# Neural-network predictions for real and hypothetical materials (not calculations)

crystal, symmetry, theory, sunlight absorbed by an opaque piece [%]
tetragonal Ti2PtAl, #123, ML-r2SCAN, 40.7
BaIn5Sb2P, R-3m, ML-r2SCAN+rVV10, 46.0
Sr6Ca3B6Rh14Au7, P-43m, ML-r2SCAN, 45.4
hexagonal Li4AlV10, #191, ML-r2SCAN, 39.3
cubic Y3Sn2Sb4Ir3Pd14, #221, ML-r2SCAN, 41.8
Ca5IrPd4, P4/mmm, ML-r2SCAN, 31.3
tetragonal SrTaNbIr2, #119, ML-r2SCAN, 51.1
tetragonal Rh3Cr2C, #123, ML-r2SCAN, 34.4
monoclinic Sr3NiIn3, #12, ML-r2SCAN, 40.7
rhombohedral LaSmMg6, #166, ML-r2SCAN, 40.3
Pt4AlGe2Si, P21, ML-r2SCAN, 48.5
orthorhombic In6IrTi5, #71, ML-r2SCAN, 45.3